All values below are estimates from a machine-learned model of what the named method would give, not calculations or measurements. Some random noise has been added.

Here the pair binding energy (neutral charge states, negative if unbound) for monoclinic HfO2 with one Cr atom in an interstitial position sitting right next to the S-on-O substitution is given by surrogate HSE06 as 0.3 eV.
For the neutral-state binding energy for the nearest-neighbour configuration of a single Se atom replacing O and C substituting for O in ZnO (P63mc), the surrogate HSE06 value is about 0.0 eV.
The surrogate HSE06 functional places the binding energy for the Zn adatom next to P substituting for Se in monolayer WSe2 (remark: all defects neutral) at 2.5 eV.
For monoclinic ZrO2 with the Fe_i defect sitting right next to the Sc interstitial, the surrogate HSE06 binding energy (cost of moving the two defects far apart, all species neutral) is 0.5 eV.
The predicted binding energy (drop in energy from two distant neutral defects to one neutral pair) for a monovacancy next to vanadium substituting for C in diamond, using surrogate HSE06, is 7.82 eV.
Evaluating the complex binding energy (sum of the two neutral formation energies minus that of the neutral pair) for In0.5Ga0.5As, with In and Ga in alternate (001) planes (the real alloy is mostly random) containing Ag at an interstitial site and Si on the As sublattice as nearest neighbours with surrogate HSE06 gives about 1.0 eV.
As for a defect pair in zinc-blende ZnS with the Cd-on-Zn substitution next to P occupying one S site, the binding energy (separated minus paired, all defects neutral) with surrogate HSE06 comes out at 1.16 eV.
We report the surrogate HSE06 neutral-pair binding energy (positive when the pair is more stable than its separate neutral parts) for Sb occupying one Se site next to P on the W sublattice in bulk 2H-WSe2 as 0.21 eV.
When the Au_i defect and substitutional Ti in adjacent positions in the C (Fd-3m) lattice is treated with surrogate HSE06, the binding energy (drop in energy from two distant neutral defects to one neutral pair) is 2.4 eV.
For the 1NN complex of substitutional Mg on the W site with the Al_W substitutional defect in monolayer WSe2, surrogate HSE06 gives the binding energy (drop in energy from two distant neutral defects to one neutral pair) as 1.3 eV.
Estimated binding energy (cost of moving the two defects far apart, all species neutral) for the H_i defect immediately neighbouring the Re_Zn substitutional defect in ZnTe (F-43m) (surrogate HSE06): 1.9 eV.
For the pair binding energy (energy of the isolated neutral defects minus that of the neutral pair) of a single Sc interstitial next to Bi occupying one N site in BN (F-43m), surrogate HSE06 yields 0.5 eV.
The table lists the surrogate HSE06 association energy (energy released on pairing, with all species neutral) for a complex of the Zr_i defect and Co on the Mg sublattice at nearest-neighbour separation in MgO (Fm-3m) as 6.9 eV.
The surrogate HSE06 pair binding strength (energy by which the neutral pair lies below its separate neutral constituents) for the nearest-neighbour pair of Sb at a site normally held by Si and Ni occupying one Si site in 4H-SiC is about 3.0 eV.
The short answer is that the surrogate HSE06 neutral binding energy (referenced to the two isolated neutral defects, positive if pairing is favoured) for a single Na interstitial and interstitial Mn in adjacent positions in the polar orthorhombic HfO2 lattice is about 0.9 eV.
